Values estimated by a neural network for known or invented materials (not calculations)

We ran ML-r²SCAN with HSE06 band edges on the O_i defect in CsLiRe2O8 in No. 164 (remark: further charges may be stable) and found that its charge-state transition level (0/+) referenced to the VBM is 1.48 eV. We ran ML-HSE06 on the Cl_O defect in TcBTeO8 in No. 20 (remark: further charges may be stable) and found that its charge-state transition level (0/+) referenced to the VBM is 2.23 eV.